Estimates for ideal, clean interfaces

Im-3m Nb(110) on R32 Ga7Te10(01-12); ML-predicted r2SCAN+rVV10 (remark: this method failed a lab check: work of separation); work of separation: 2.44 J/m²